Surrogate-model predictions

According to ML-predicted r2SCAN+rVV10, orthorhombic ZrO2(100) on a cubic BeTe(100) substrate has a work of separation W_sep of 1.29 J/m^2.
According to ML-predicted r2SCAN+rVV10, P63/mmc PdTe(0001) on Pm-3m LuMg(100) has a work of separation W_sep of 3.9 J/m^2.
According to ML-predicted r2SCAN+rVV10, Hf(0001) on ZrN(110) (rock salt structure) (remark: this method has passed no lab check, and failed one on pairs that react) has a work of separation W_sep of 3.64 J/m^2.
At the ML-predicted r2SCAN+rVV10 level, tetragonal CaO2(001) on a rhombohedral Ba2PCl(10-14) substrate shows a work of separation W_sep of 1.85 J/m^2.
At the ML-predicted r2SCAN+rVV10 level, Fm-3m Cu(100) on Pnma K2SO4(001) (remark: this method failed a lab check: work of separation) shows a work of separation W_sep of 0.34 J/m^2.
According to ML-predicted r2SCAN+rVV10, tetragonal Cu2ZnSiTe4(110) on a tetragonal AlInAs2(100) [zincblende (110)] substrate has a work of separation W_sep of 0.82 J/m^2.
According to ML-predicted r2SCAN+rVV10, hexagonal Nb3S4(11-20) on a cubic YN(100) substrate (remark: this method failed a lab check: work of separation) has a work of separation W_sep of 1.25 J/m^2.
According to ML-predicted r2SCAN+rVV10, tetragonal FePd(101) on a trigonal SrGeTeO6(11-20) substrate (remark: this method failed a lab check: work of separation) has a work of separation W_sep of 2.02 J/m^2.
At the ML-predicted r2SCAN+rVV10 level, hexagonal Sc5Ge3(0001) on a tetragonal Ta2Ni(211) substrate shows a work of separation W_sep of 3.54 J/m^2.
According to ML-predicted r2SCAN+rVV10, cubic Au(110) on a cubic Co2MnAl(110) substrate has a work of separation W_sep of 3.18 J/m^2.
At the ML-predicted r2SCAN+rVV10 level, Pd(001) on top of LiCl(110) (remark: this method failed a lab check: a work of adhesion's change between two substrates) shows a work of separation W_sep of 0.76 J/m^2.
According to ML-predicted r2SCAN+rVV10, cubic LuPd(100) on a cubic ThGe(100) substrate has a work of separation W_sep of 2.23 J/m^2.
At the ML-predicted r2SCAN+rVV10 level, I41/amd GdVO4(100) on Pmn21 Cu2HgSiSe4(110) shows a work of separation W_sep of 0.34 J/m^2.
According to ML-predicted r2SCAN+rVV10, tetragonal Mo3B2(100) on a rhombohedral AlF3(01-12) substrate (remark: this method failed a lab check: work of separation) has a work of separation W_sep of 0.8 J/m^2.
According to ML-predicted r2SCAN+rVV10, P-3m1 Mg3Sb2(01-11) on Cmc21 Cs2Se3(110) has a work of separation W_sep of 0.65 J/m^2.
According to ML-predicted r2SCAN+rVV10, hexagonal YSF(0001) on a rhombohedral GaGeTe(0001) substrate has a work of separation W_sep of 0.33 J/m^2.
According to ML-predicted r2SCAN+rVV10, tetragonal NbTe4(110) on a cubic SrTiO3(110) substrate (remark: this method failed a lab check: work of separation) has a work of separation W_sep of 0.34 J/m^2.
At the ML-predicted r2SCAN+rVV10 level, orthorhombic YSi(111) on a cubic NiSi2(110) substrate shows a work of separation W_sep of 2.17 J/m^2.
At the ML-predicted r2SCAN+rVV10 level, cubic Pb(110) on a tetragonal SrCu2O2(100) substrate (remark: this method failed a lab check: work of separation) shows a work of separation W_sep of 0.86 J/m^2.
According to ML-predicted r2SCAN+rVV10, Fm-3m HgF2(110) on I4/mmm Bi2O2Se(103) has a work of separation W_sep of 1.21 J/m^2.
According to ML-predicted r2SCAN+rVV10, trigonal SrGeTeO6(11-22) on a cubic GeTe(111) substrate has a work of separation W_sep of 1.17 J/m^2.
According to ML-predicted r2SCAN+rVV10, orthorhombic MoO3(100) on a tetragonal TmOI(001) substrate has a work of separation W_sep of 0.21 J/m^2.
According to ML-predicted r2SCAN+rVV10, cubic MgPd(100) on an orthorhombic Rb2ZnCl4(001) substrate (remark: this method failed a lab check: work of separation) has a work of separation W_sep of 0.52 J/m^2.
According to ML-predicted r2SCAN+rVV10, Fm-3m Ca(111) on Fm-3m Pd(110) has a work of separation W_sep of 3.75 J/m^2.